Approximate values from a learned model (not simulated directly).

compound; space group; case; functional; remark; VBM depth below vacuum [eV]
GeSi2N4(11-20) surface; P6_3/m; from the bulk band edges; ML-HSE06 hybrid DFT; -; 7.06
SrTe(210) surface; Fm-3m; from the bulk band edges; ML-HSE06 hybrid DFT; -; 4.89
Tl3CeBr6(001) surface; P2_1/c; from the bulk band edges; ML-HSE06 hybrid DFT; -; 6.46
PmCuOSe(10-10) surface; P6_3/mmc; from the bulk band edges; ML-HSE06 hybrid DFT; 4f levels left out; 4.96
InAlO3(10-10) surface; P6_3/mmc; from the bulk band edges; ML-r2SCAN meta-GGA; -; 6.19
RbNaNdNbO5(100) surface; P4/nmm; from the bulk band edges; ML-r2SCAN meta-GGA; 4f levels left out; 4.10
Ba3Hf2O7; I4/mmm; (001) surface, from the bulk band edges; ML-r2SCAN meta-GGA; -; 3.97
BaSnSb2S6(001) surface; P2_1/c; from the bulk band edges; ML-r2SCAN meta-GGA; -; 5.29